Estimates for ideal, clean interfaces

formula, functional, remark, work of separation [J/m²]
P63/mmc Ti3Al(10-10) on I41/amd HfSiO4(110), surrogate r2SCAN+rVV10, this method failed a lab check: work of separation, 2.07
Im-3m V(100) on Cmcm Hf3AlN(001), surrogate r2SCAN+rVV10, -, 3.74
R32 Ni3Se2(10-11) on I4/m Hf5Te4(110), surrogate r2SCAN+rVV10, -, 1.04
Fd-3m Fe3O4(110) on I41md NbP(001), surrogate r2SCAN+rVV10, -, 3.05
Immm CsS(011) on Pnnm FeAs2(001), surrogate r2SCAN+rVV10, -, 0.78
tetragonal TaRu(101) deposited on hexagonal WC(112̄0), surrogate r2SCAN+rVV10, -, 4.87
orthorhombic BaAg₂(011) deposited on rhombohedral MoB₂(011̄2), surrogate r2SCAN+rVV10, -, 1.91
inverse perovskite Ti₃InN(111) deposited on cubic Laves phase YRh₂(111), surrogate r2SCAN+rVV10, -, 3.32
cubic LaMg(110) deposited on cubic KBr(100), surrogate r2SCAN+rVV10, this method failed a lab check: work of separation, 0.3
tetragonal NbTe₄(100) deposited on hexagonal Zr(0001), surrogate r2SCAN+rVV10, -, 2.28
rhombohedral Sr₂NI(101̄4) deposited on chalcopyrite CuInTe₂(110), surrogate r2SCAN+rVV10, -, 0.62
R-3m LiPb(11-20) on I4/mmm La2BiO2(101), surrogate r2SCAN+rVV10, -, 1
CrSi2-type TaGe₂(101̄1) deposited on orthorhombic BiVO₄(010), surrogate r2SCAN+rVV10, this method failed a lab check: work of separation, 0.93
CsCl-type HoMg(100) deposited on face-centered cubic Rh(110), surrogate r2SCAN+rVV10, -, 4.83
Fm-3m YSe(100) on I-42d AgGaS2(101), surrogate r2SCAN+rVV10, this method failed a lab check: work of separation, 1.41
orthorhombic Cr₃C₂(100) deposited on cubic HgF₂(100), surrogate r2SCAN+rVV10, this method failed a lab check: work of separation, 3.73
Pmmn RuB2(001) on Imm2 Cu2SnTe3(010), surrogate r2SCAN+rVV10, -, 1.88
Pm-3n V3Si(111) on Fm-3m ThO2(111), surrogate r2SCAN+rVV10, this method failed a lab check: work of separation, 2.33
monoclinic Ta₂Se₃(101̄) deposited on antifluorite Ir₂P(111), surrogate r2SCAN+rVV10, -, 1.24
hexagonal close-packed Os(0001) deposited on cubic LaH₂(111), surrogate r2SCAN+rVV10, -, 2.91
Ni₂B(101) covered by CuPd(110), surrogate r2SCAN+rVV10, "this method has passed no lab check, and failed one on pairs that react", 3.84
hexagonal V₂AlC(101̄0) deposited on fluorite-type PtIn₂(110), surrogate r2SCAN+rVV10, -, 1.7
cubic TiIr₃(100) deposited on hexagonal Zn(0001), surrogate r2SCAN+rVV10, -, 3.9
Cmcm Hf3AlN(021) on C2/m Ga2O3(100), surrogate r2SCAN+rVV10, this method failed a lab check: work of separation, 2.47
face-centered cubic Au(111) deposited on rutile-type RuO₂(100), surrogate r2SCAN+rVV10, -, 1.03
hexagonal LaZn₅(101̄0) deposited on face-centered cubic Pd(100), surrogate r2SCAN+rVV10, -, 4.12
TiAl3-type NbGa₃(001) deposited on cubic LaRu₂(110), surrogate r2SCAN+rVV10, -, 3.43
tetragonal TiAl(101) deposited on hexagonal VP(101̄0), surrogate r2SCAN+rVV10, -, 3.26
cubic NaCl(100) deposited on tetragonal Cu₂HgSiTe₄(103), surrogate r2SCAN+rVV10, -, 0.25
orthorhombic Mo₂C(010) deposited on rutile-type RuO₂(101), surrogate r2SCAN+rVV10, -, 3.88
hexagonal ScB₂(0001) deposited on cubic ScAs(100), surrogate r2SCAN+rVV10, -, 2.43
cubic ZrRh₃(111) deposited on rhombohedral NaBiO₃(0001), surrogate r2SCAN+rVV10, this method failed a lab check: work of separation, 4.32